Panel (b): Na4BW3AuO14, room-temperature ML-estimated highest optical mode frequency 1158 cm^-1.
Panel (b): LaGeIr, room-temperature ML-estimated highest optical mode frequency 261 cm^-1.